A fitted model's guesses for materials that may not exist

## YThAsO2(20-1) surface (C2/m), from the bulk band edges
ML-HSE06 results
ionization potential: 3.98 eV

## Mg2VN3(20-1) surface (C2/c), from the bulk band edges
ML-r²SCAN results
ionization potential: 4.27 eV

## AgHSeO4(001) surface (P21/c), from the bulk band edges
ML-HSE06 results
ionization potential: 7.82 eV

## Rb16Hf3TiO16(010) surface (P-1), from the bulk band edges
ML-HSE06 results
ionization potential: 3.17 eV

## RbK2NpO5 (Immm), (105) surface, from the bulk band edges
ML-HSE06 results
ionization potential: 5.37 eV

## MgAu2S2(001) surface (I-42d), from the bulk band edges
ML-HSE06 results
ionization potential: 6.63 eV

## KHgF3(210) surface (Pm-3m), from the bulk band edges
ML-HSE06 results
ionization potential: 6.63 eV

## Mo2P2O7 (C2/m), (110) surface, from the bulk band edges
ML-HSE06 results
ionization potential: 5.89 eV

## CrKF6(0001) surface (P-6m2), from the bulk band edges
ML-r²SCAN+U results
ionization potential: 8.68 eV

## Ra3HfSn2O9(11-21) surface (P-3m1), from the bulk band edges
ML-r²SCAN+U results
ionization potential: 5.49 eV

## ZnSi2Te(11-20) surface (R3m), from the bulk band edges
ML-r²SCAN results
ionization potential: 4.87 eV

## Zr(VO4)F(101) surface (C2/m), from the bulk band edges
ML-r²SCAN results
ionization potential: 8.77 eV

## Ag3SbSe2S2(001) surface (C2), from the bulk band edges
ML-r²SCAN+rVV10 results
ionization potential: 5.55 eV

## Nb2S9(1-10) surface (P-1), from the bulk band edges
ML-r²SCAN+rVV10 results
ionization potential: 5.09 eV

## LiCaCuS2(10-12) surface (P3m1), from the bulk band edges
ML-r²SCAN+rVV10 results
ionization potential: 4.05 eV

## YF3(10-10) surface (P63/mmc), from the bulk band edges
ML-r²SCAN results
ionization potential: 9.23 eV

## pyrochlore Gd2Ti2O7(100) surface, from the bulk band edges
ML-r²SCAN results
ionization potential: 6.25 eV

## Fr2PdPo2(100) surface (Immm), from the bulk band edges
ML-HSE06 results
ionization potential: 3.45 eV

## BaLaSiO3N (Pnma), (100) surface, from the bulk band edges
ML-r²SCAN results
ionization potential: 3.58 eV

## NiVSi2O7 (R3m), (01-12) surface, from the bulk band edges
ML-HSE06 results
ionization potential: 7.60 eV

## Ge2P2SeS7(010) surface (P-1), from the bulk band edges
ML-HSE06 results
ionization potential: 6.64 eV

## Cu2Si2O5(001) surface (I422), from the bulk band edges
ML-HSE06 results
ionization potential: 6.43 eV

## SnPb2Cl6(10-10) surface (P31m), from the bulk band edges
ML-HSE06 results
ionization potential: 6.72 eV

## BaNb2O6 (Pbam), (010) surface, from the bulk band edges
ML-HSE06 results
ionization potential: 6.49 eV

## Sr18Hf2Cu5O27(103) surface (Ibam), from the bulk band edges
ML-HSE06 results
ionization potential: 4.09 eV

## Ba2MoO4 (Pbca), (210) surface, from the bulk band edges
ML-r²SCAN+U results
ionization potential: 3.14 eV

## PbCr2(AsO4)2(OH)2 (C2/m), (20-1) surface, from the bulk band edges
ML-HSE06 results
ionization potential: 7.41 eV

## HgSb2S2O4F12(010) surface (P-1), from the bulk band edges
ML-r²SCAN+U+rVV10 results
ionization potential: 9.09 eV

## ZnWN2(10-10) surface (P63/mmc), from the bulk band edges
ML-HSE06 results
ionization potential: 4.00 eV

## C4O2N10(110) surface (P212121), from the bulk band edges
ML-r²SCAN results
ionization potential: 7.53 eV

## Sr3MnSb2O9(001) surface (C2/c), from the bulk band edges
ML-HSE06 results
ionization potential: 4.04 eV

## Mn2Zn3Po2Ru(10-1) surface (P21/c), from the bulk band edges
ML-HSE06 results
ionization potential: 4.40 eV